Estimates, from a fitted model

Columns: ML-estimated bulk modulus [GPa]; ML-estimated Debye temperature [K]; ML-estimated enthalpy of formation from the elements [eV/atom]
SrSn3S4: 43.3 240 -0.95
Hf3NbFe8: 183 390 -0.24
cubic NiNb2 (Fd-3m, no. 227): 204 356 -0.15
TmAl5Co: 102 503 -0.46
Fe0.4SnGe0.6: 85 283 -0.04
PdFeO2: 180 428 -1.14
tetragonal CaFe2Ge2 (I4/mmm, no. 139): 84 338 -0.35
CrSeCl: 22.6 251 -1.04